Estimates from a network trained on simulations

ScGe(BO3)2 (R-3) was studied in ML-HSE, where its predicted band-gap energy equals 3.9 eV.